Surrogate-model predictions for materials that may not exist.

We ran ML-r2SCAN+rVV10 on tetragonal Sr3Se2S (I4/mmm) and found that its bulk modulus is 48.4 GPa.
We ran ML-r2SCAN meta-GGA on monoclinic Ni2Be3O5 (C2/m) and found that its bulk modulus is 212 GPa.
When trigonal Cr3VMg3Rb3Cl20 (P312) is calculated with ML-r2SCAN+U+rVV10, the bulk modulus is 20.5 GPa.
We ran ML-r2SCAN meta-GGA on Rb6NpO6 (Pba2) and found that its bulk modulus is 34.5 GPa.
When orthorhombic VCoY (Pmma) is calculated with ML-r2SCAN meta-GGA, the bulk modulus is 87 GPa.
We ran ML-r2SCAN+rVV10 on cubic Sc12SiO20 (I23) and found that its bulk modulus is 162 GPa.
We ran ML-r2SCAN meta-GGA on triclinic PtIrCu4Ga11La3 (P1) and found that its bulk modulus is 98 GPa.
We ran ML-r2SCAN+U+rVV10 on Li3Mg8CrO12 (P1) and found that its bulk modulus is 146 GPa.
When monoclinic Pb2CsF5 (C2/m) is calculated with ML-r2SCAN+rVV10, the bulk modulus is 32.4 GPa.
When monoclinic YRb3Br6 (P21/c) is calculated with ML-r2SCAN+rVV10, the bulk modulus is 16.0 GPa.
We ran ML-r2SCAN meta-GGA on hexagonal Mo4Tb3Si4 (P6/mmm) and found that its bulk modulus is 144 GPa.
We ran ML-r2SCAN meta-GGA on tetragonal Pd3Bi6Cu3Sc20 (I41/acd) and found that its bulk modulus is 76 GPa.
When orthorhombic K5ScZnFe8Te14Mo (Fddd) is calculated with ML-r2SCAN meta-GGA, the bulk modulus is 23.8 GPa.
We ran ML-r2SCAN meta-GGA on trigonal GdInTe2 (P-3m1) and found that its bulk modulus is 30.5 GPa.
We ran ML-r2SCAN meta-GGA on rhombohedral V2Sn6ON2S (R3m) and found that its bulk modulus is 68 GPa.
We ran ML-r2SCAN+rVV10 on triclinic KBP3H21C21N2 (P-1) and found that its bulk modulus is 11.6 GPa.
We ran ML-r2SCAN meta-GGA on cubic Rh7La4P6 (Im-3m) and found that its bulk modulus is 133 GPa.
We ran ML-r2SCAN meta-GGA on trigonal SnGeP3Pd14 (P-3m1) and found that its bulk modulus is 169 GPa.
When orthorhombic SrSi (Cmcm) is calculated with ML-r2SCAN meta-GGA, the bulk modulus is 45.5 GPa.
When LiZr2N (Cmmm) is calculated with ML-r2SCAN meta-GGA, the bulk modulus is 92 GPa.
We ran ML-r2SCAN meta-GGA on cubic ScCa6O8 (Fm-3m) and found that its bulk modulus is 107 GPa.
When ZrVO3 (R3c) is calculated with ML-r2SCAN+U, the bulk modulus is 182 GPa.
When RbLi3Ta2W2O12 (R-3m) is calculated with ML-r2SCAN meta-GGA, the bulk modulus is 187 GPa.
We ran ML-r2SCAN meta-GGA on LaTl6In53Au2 (Pmmn) and found that its bulk modulus is 41.6 GPa.